Neither calculated nor measured, every value below is a machine-learned model's estimate of what the named method would find. Some random noise has been added.

ML-estimated HSE06 binding energy (positive if they attract) (between neutral defects) for Sr_Mo–Au_Mo in 2H-MoS₂: 0.70 eV.
We consider a Pd–Au defect pair (Pd_i–Au_B) in zinc blende boron nitride, for which the ML-estimated HSE06 association energy for neutral defects (isolated defects minus complex) is about 5.23 eV.
For the binding energy (positive if they attract) (between neutral defects) of a substitutional Ba impurity at the Si site complexed with a substitutional Mg impurity at the Si site in quartz (SiO₂) (P3₂21), ML-estimated HSE06 yields about 3.2 eV.
With exchange and correlation described by ML-estimated HSE06, the pairing energy (neutral defects, isolated defects minus complex) for a nickel–arsenic defect pair (Ni_i–As_Te) in ZnTe is 1.75 eV.
For the Pt-Sb pair (Pt_i–Sb_N) in beta-Si3N4, we find the ML-estimated HSE06 association energy for neutral pair from neutral constituents (energy released on pairing) to be about 1.8 eV.
For the binding energy of the complex for neutral pair from neutral constituents (positive = bound) for H on O's site next to interstitial Pd in rutile GeO2 (P42/mnm), the ML-estimated HSE06 value is 4.4 eV.
Turning to a Sn–Pt defect pair (Sn$_{\mathrm{Y}}$–Pt$_{\mathrm{i}}$) in C-type Y$_{2}$O$_{3}$, the ML-estimated HSE06 E$_{bind}$ for neutral defects (> 0 is attractive) amounts to 1.7 eV.
As for germanium-site magnesium neighboring interstitial manganese in tetragonal GeO2, the pairing energy for neutral pair from neutral constituents (isolated defects minus complex) with ML-estimated HSE06 comes out at about 5.03 eV.
The binding energy (positive if they attract) (between neutral defects) obtained with ML-estimated HSE06 for a Ga_Mo-Te_S pair in molybdenite (molybdenum disulphide) (P6_3/mmc, hexagonal) is about 0.3 eV.
Turning to an interstitial F atom complexed with the As vacancy in CuAu-I ordered InGaAs$_2$ (modeled as an ordered alloy), the ML-estimated HSE06 pair binding energy (neutral defects, positive = bound) amounts to 2.23 eV.
Estimated binding energy (positive if they attract) (between neutral defects) for the complex formed by lanthanum-site lithium and lanthanum-site platinum in A-lanthanum sesquioxide (ML-estimated HSE06): about -0.1 eV.
Going by ML-estimated HSE06, the binding energy of the complex (energy released on pairing) for neutral pair from neutral constituents for the Cr_i–Li_Zn center in cubic ZnS should be 3.6 eV.
